Neural-network predictions for known or invented materials (not simulated directly):

When the ruthenium (10-11)/single-layer α-In2Se3 (tetrahedral indium down) contact is calculated with ML-r²SCAN+rVV10, the energy per unit area to separate the interface into unrelaxed slabs is 4.20 J/m².
When the junction between In0.4375Ga0.5625As0.9375Sb0.0625 and Cd0.25Zn0.75Se, strained to InP (001) is calculated with ML-HSE06 with spin–orbit coupling (remark: this method failed a lab check), the conduction band offset (second layer relative to the first layer) is 0.41 eV.
When Ca migration by the vacancy mechanism in BaCaAl2O5 (P21) (charge: 2, path: the easiest) is calculated with ML-r²SCAN on a learned potential's paths, the E_mig is 2.12 eV.
We ran ML-r²SCAN with HSE06 band edges on the VNi2/diamond (001) metal-semiconductor junction (remark: this method failed a lab check) and found that its Schottky barrier to the conduction band is 4.07 eV.
We ran ML-r²SCAN, quasi-harmonic to first order on orthorhombic TiCe2N3 (Immm) and found that its αV/3 at 300 K (r2SCAN) is 7.9 ppm/K.
We ran ML-DFT (r2SCAN) on orthorhombic Cr3TiB4 (Pmm2) and found that its predicted band-gap energy is 0.00 eV.
We ran ML-r²SCAN with HSE06's shift on non-crystalline 60Ga2O3–40Ta2O5 (mol%) (remark: a learned potential made the glass; this method failed a lab check) and found that its predicted Tauc gap energy ET is 4.79 eV.
When CsRb3Cd4Fe2Nb6O24 (R3m) is calculated with ML-PBEsol+U (remark: without LO-TO splitting), the highest optical phonon frequency at Γ is 849 cm^-1.
We ran ML-HSE06 with spin–orbit coupling on the junction between AlP0.375As0.625 and In0.5Al0.4375Ga0.0625As, strained to GaAs (001) (remark: this method failed a lab check) and found that its valence band offset (first layer relative to the second layer) is -0.61 eV.
When MgTiSi2O6 (C2/c) is calculated with ML-r²SCAN+U, the electron effective mass is 8.8 m_0.
When the (112) surface of SrMn2P2 (I4/mmm) (from the bulk band edges) is calculated with ML-hybrid DFT (HSE06), the VBM depth below vacuum is 4.23 eV.
When the junction between AlP0.25As0.75 and In0.9375Al0.0625P0.625Sb0.375, strained to InP (001) is calculated with ML-HSE06 with spin–orbit coupling (remark: this method failed a lab check), the conduction band offset (second layer relative to the first layer) is -0.11 eV.
When natisite-type Li2TiGeO5 is calculated with ML-DFT (r2SCAN), the predicted band-gap energy is 4.06 eV.
We ran ML-DFT (r2SCAN) on orthorhombic AgScF4 (Cmmm) and found that its electron effective mass is 0.68 m_0.
We ran ML-r²SCAN+rVV10 on hexagonal SrReO4F (P61) and found that its hole effective mass is 15.1 m_0.
When zinc telluride (111)A [F-43m] grown on bismuth sulfide (100) [Pnma] is calculated with ML-r²SCAN+rVV10 with HSE06 band edges, the valence band offset (film relative to the substrate) is 1.47 eV.
When cubic V3Cr3P (Fd-3m) is calculated with ML-r²SCAN, quasi-harmonic to first order, the αV/3 at 300 K (r2SCAN) is 7.1 ppm/K.
We ran ML-r²SCAN with HSE06 band edges on the ZrPd3/diamond (111) metal-semiconductor junction (remark: this method failed a lab check) and found that its Schottky barrier to the conduction band is 4.21 eV.
We ran an ML model of a dielectric-dependent hybrid with spin–orbit coupling on the junction between β-Ga1.25Al0.75O3 and β-Al0.75In0.5Ga0.75O3, strained to β-In0.25Ga1.75O3 (001) (remark: this method failed a lab check) and found that its conduction band offset (second layer relative to the first layer) is -0.44 eV.
We ran ML-DFT (r2SCAN) on monoclinic Sn2N3ClF4 (Cm) and found that its high-frequency dielectric constant ε∞ (r2SCAN) is 2.57.
When molybdenum disulfide (0001) [P63/mmc] grown on beryllium sulfide (110) [F-43m], coincidence cell 2 is calculated with ML-r²SCAN+rVV10 with HSE06 band edges, the valence band offset (film relative to the substrate) is 1.46 eV.
When the junction between In0.5Ga0.5As0.5P0.5 and In0.8125Ga0.1875As0.4375P0.5625, strained to GaAs (001) is calculated with ML-HSE06 with spin–orbit coupling (remark: this method failed a lab check), the valence band offset (first layer relative to the second layer) is -0.07 eV.
When the potassium/zinc telluride (110) metal-semiconductor junction is calculated with ML-DFT (r2SCAN), the interfacial energy γ is -2.05 J/m².
When tetragonal YAu2F8 (I422) is calculated with ML-hybrid DFT (HSE06), the predicted band-gap energy is 0.00 eV.